Rough figures, taken from calculations and perturbed at random.

If approximate HSE is used for N in place of Ge or Si at the interface of Ge on Si(110) (1.59×10¹⁴ per cm²) (remark: another sort of site lies lower), the resulting ΔE vs. main interface site (Si site, Si interior) is 0.19 eV.
If you need the energy of an interstitial in bulk Si relative to the main interface site for S in place of Ge or Si at the interface of Si0.75Ge0.25 on Si(110) (1.19×10¹⁴ per cm²) (remark: the alloy is an ordered stand-in), approximate r²SCAN gives 0.18 eV.
Q: What is the approximate r²SCAN impurity energy on the As sublattice in the first atomic plane of In0.5Al0.5As, referenced to the principal interfacial site for N substituting for As or P at the In0.5Al0.5As/InP(001) interface (sheet concentration of 1.43×10¹⁴ atoms/cm²)? A: -0.02 eV.
Result for Cu as an interstitial at the interface of Al0.5Ga0.5As on GaAs(001) (1.56×10¹⁴ per cm²), approximate r²SCAN level, ΔE (main interface site → interstitial site in bulk Al0.5Ga0.5As): 0.00 eV.
For O in place of As at the interface of Al0.5Ga0.5As on GaAs(001) (1.56×10¹⁴ per cm²), we find the approximate r²SCAN energy difference ΔE (As site in the bulk-like region of Al0.5Ga0.5As minus main interfacial site) to be about 0.07 eV.
Approximate r²SCAN ΔE (interface interstitial minus main interface site) for H_i at the Si0.5Ge0.5/Si(001) heterointerface (sheet concentration of 1.69×10¹⁴ atoms/cm²) (remark: the alloy is an ordered stand-in): -0.05 eV.
Based on approximate HSE, the ΔE vs. main interface site (Si site, Si interior) for P replacing Ge or Si at the interface between Ge and the Si(110) substrate (sheet concentration of 1.59×10¹⁴ atoms/cm²) is estimated at -0.10 eV.
The approximate r²SCAN functional places the relative energy (Ge site in the 2nd atomic layer of Si0.5Ge0.5 vs. main interface site) for the Si0.5Ge0.5/Si(111) heterostructure with an interfacial Ge or Si atom replaced by In (sheet concentration of 1.95×10¹⁴ atoms/cm²) (remark: the alloy is an ordered stand-in) at -0.01 eV.
For a system consisting of Bi replacing Ge or Si at the interface between Ge and the Si(001) substrate (sheet concentration of 1.69×10¹⁴ atoms/cm²), the approximate r²SCAN energy of the substitutional solute in the first atomic layer on the Si side, relative to the primary interface site is about -0.01 eV.
The energy difference ΔE (Ga site in the bulk-like region of In0.5Ga0.5P minus main interfacial site) obtained with approximate r²SCAN for substitutional Mn on the Al, Ga or In site at the In0.5Al0.5P/In0.5Ga0.5P(001) heterointerface (sheet concentration of 1.55×10¹⁴ atoms/cm²) is about -0.01 eV.
